Within ML-r2SCAN+U and HSE06, Nd$_2$O$_2$Te (#43) is found to have a clamped-ion dielectric permittivity ε(∞) of 5.94.
Within ML-r2SCAN+U, In2V2O7 (P21/c) is found to have an effective mass of holes of 5.8 m_0.
Within ML-r2SCAN+rVV10, a MoS$_2$(0001) [P6$_3$/mmc]/In$_4$Se$_3$(010) [Pnnm] junction (remark: this method failed a lab check) is found to have an ideal work of separation of 0.20 J/m^2.
the La$_{0.5}$Y$_{0.5}$LuO$_3$/LaAl$_{0.5}$Ga$_{0.5}$O$_3$ interface, pseudomorphic on LaScO$_3$(001) was studied in an ML model of a dielectric-dependent hybrid + SOC (remark: this method failed a lab check), where its E$_c$(LaAl$_{0.5}$Ga$_{0.5}$O$_3$) - E$_c$(La$_{0.5}$Y$_{0.5}$LuO$_3$) equals -1.52 eV.
Within ML-RPBE, the (201) surface of AlTiN (P213) is found to have a RPBE-calculated adsorption energy E$_{ads}$ for OH of -1.70 eV.
Within ML-r2SCAN+rVV10, the (120) surface of MgCdZn2S4 (I-4) (from the bulk band edges) is found to have an ionisation energy of 6.47 eV.
Within ML-r2SCAN+rVV10 with HSE06 band edges, Ta(110)/LiTaO$_3$(10$\bar{1}$0) is found to have a Schottky barrier Φ$_n$ of 0.84 eV.
Beryllium on the oxygen site in CaMg$_4$Be$_3$Si$_4$O$_{16}$ (#43) was studied in ML-DD-RSH-CAM (remark: further charges may be stable), where its trap level E$_t$ − E$_v$ (0/−1) equals 7.05 eV.